Approximate values: calculated results with some random noise added.

We report the approximate r2SCAN+rVV10 W_ad (unrelaxed) for monolayer WSSe (Se side down) on RhTe2 as 0.3 J/m2.
As for the Au_Si–In_Si pair in diamond cubic Si (Fd-3m), the pairing energy (Au_Si⁺¹ + In_Si⁻¹ ⇌ (Au_Si-In_Si)⁰, positive if bound) with approximate DFT-HSE06 comes out at 1.28 eV.
For a system consisting of K in the Ag matrix (T = 550 K), the approximate DFT-r2SCAN strongest segregation energy is -0.8 eV.
If approximate DFT-r2SCAN is used for Li on Mg's site next to N on O's site in MgO (Fm-3m), the resulting minimum energy found with respect to the nearest pair for charge -2 and defect–defect distance 3.64 Å is -0.44 eV.
The pairing energy (Hf_In⁺¹ + Va_O⁺² ⇌ (Hf_In-Va_O)⁺³, positive if bound) that approximate PBE0 assigns to the Hf_In–Va_O pair in InGaZnO₄ (P2/m, an ordered alloy) is about -0.59 eV.
The predicted Schottky barrier to the valence band for Zr₂Si/Si(110), with Zn segregated at the interface (remark: this method failed its lab check), using approximate r2SCAN with HSE06 band edges, is 0.6 eV.
Evaluating the E_rel (substitutional, Si atomic layer 3, main interface site = 0) for substitutional Sn on the Si site at the GaP/Si(001) interface (1.69×10¹⁴ per cm²) with approximate DFT-HSE06 gives about 0.0 eV.
System: the Va_O–Va_O pair in HfO₂ (Pca2₁); functional: approximate DFT-HSE06; metastable (-2/-3) triple acceptor level below the conduction band: about 0.92 eV.
Turning to Cmc21 Ca3Ti2O7(100) on Cm InGa3N4(010) [wurtzite (11-20)], the approximate r2SCAN+rVV10 interfacial work of separation amounts to about 2.0 J/m2.
We report the approximate DFT-HSE06 E(impurity at interface) − E(impurity in bulk Si) for Li as an interstitial at the interface of GaP on Si(001) (1.69×10¹⁴ per cm²) as 0.00 eV.
Approximate DFT-HSE06 predicts the partitioning energy (bulk Si minus bulk Si₀.₇₅Ge₀.₂₅) for S in place of Ge or Si at the interface of Si on Si0.75Ge0.25(001) (1.66×10¹⁴ per cm²) (remark: the alloy is an ordered stand-in) to be 0.01 eV.
Going by approximate PBE0, the (+1/0) donor level above the valence band for the Al_In–Al_In pair in cubic In₂O₃ should be about 1.05 eV.
Here the valence band lineup (In₀.₂₅Al₀.₇₅Sb measured from Zn₀.₅Mg₀.₅Te) for the junction between Al₀.₇₅In₀.₂₅Sb and Mg₀.₅Zn₀.₅Te on Zn₀.₅Mg₀.₅Te(110) is given by approximate HSE06+SOC as about 1.04 eV.
Property: electron Schottky barrier shift Δφ_Bn; system: As for Si in plane 3 (site 4, with 4 Si as neighbours) at a contact of amorphous Ti0.50Si0.50 on Si, sample 26; approximate r2SCAN (Ansatz, unrelaxed, k points: 4) value: about -0.32 eV.
In the approximate DFT-r2SCAN description of Ni migration by the vacancy mechanism in Mo (Im-3m, bcc, on Mo's site, paired with a vacancy of Mo), the energy of the highest saddle point for an impurity jump is about 0.98 eV.
For Ca diffusing interstitially in HfZrO₄ (Pc, ordered ferroelectric, charge state +2) (remark: r2SCAN's barrier changed by +0.34 eV from the smaller supercell to the larger, so it may not be converged in the cell's size), we find the approximate DFT-r2SCAN upper bound on the 3D migration barrier to be 2.81 eV.
